Estimated by a model fitted to DFT

Formula & Method & Remark & Ideal work of separation (W$_{sep}$) [J m⁻²] \\
\hline
Fm-3m ErSb(100) on Pnma LaInO3(001) & surrogate r²SCAN+rVV10 & this method failed a lab check: work of separation & 1.26 \\
Pt$_5$Se$_4$(001) on a Zr$_2$Ni(211) substrate & surrogate r²SCAN+rVV10 & - & 3.14 \\
Nb$_5$N$_6$(0001) on a Ti$_2$AlN(0001) substrate & surrogate r²SCAN+rVV10 & - & 2.36 \\
WC(10-10) on a SrZn$_2$P$_2$(0001) substrate & surrogate r²SCAN+rVV10 & this method failed a lab check: work of separation & 1.35 \\